formula & space group & functional & remark & result \\
\hline
Sb(0001)/VB(101) interface & - & ML-r2SCAN+rVV10 & this method failed a lab check & interfacial work of separation 1.5 J m-2 \\
amorphous N30Si70 at 2.686 g/cm³ & - & ML-r2SCAN+rVV10 & a learned potential made the glass & formation energy per atom (E_form) -0.3 eV/atom \\
Ti8IrTaO20 & I-4 & ML-DFT (r2SCAN) & - & estimated VBM–CBM gap 1.1 eV \\
TlCu4S3 (thallium copper sulfide) & P4/mmm, no. 123 & ML-DFT (r2SCAN) & - & formation energy from the elements -0.3 eV/atom \\